B4 F3 K1 O6 Sn1 (space group C2/m) was studied in ML-r²SCAN+U shifted to the HSE06 gap, where its birefringence (λ = 589 nm) equals 0.088.

Within ML-r²SCAN+rVV10 shifted to the HSE06 gap, Na4ZnH6 (space group Cm) is found to have a birefringence (λ = 589 nm) of 0.0174.

C₃₄H₃₂N₂Sb₂ (space group P1̄) was studied in ML-r²SCAN+rVV10 shifted to the HSE06 gap, where its birefringence (λ = 589 nm) equals 0.39.

Within ML-r²SCAN shifted to the HSE06 gap + SOC, Cl2 Ge1 La2 (space group P3̄m1) is found to have a birefringence (λ = 589 nm) of 0.64.

Within ML-r²SCAN+rVV10 shifted to the HSE06 gap, AgBCl6 (space group C2/m) is found to have a birefringence (λ = 589 nm) of 1.54.

Within an ML model of an independent-particle absorption spectrum (r²SCAN, shifted to HSE06's gap), Ag1 S2 Sb1 (space group Pnma) is found to have a birefringence (λ = 589 nm) of 0.60.

Hf1 Li2 O6 Te1 (space group R3) was studied in ML-r²SCAN shifted to the HSE06 gap, where its birefringence (λ = 589 nm) equals 0.0105.

Within ML-r²SCAN shifted to the HSE06 gap, F6 Gd1 K2 Li1 (space group C2/c) is found to have a birefringence (λ = 589 nm) of 0.0067.